Values estimated by a neural network for real and hypothetical materials (not calculations):

[ML-r2SCAN] Al16Au2La3MgSc12 in Fm-3m: energy of the lowest-lying plasmon = 14 eV
[ML-r2SCAN] Co6Cu4Si3V10 in R-3m: energy of the lowest-lying plasmon = 19 eV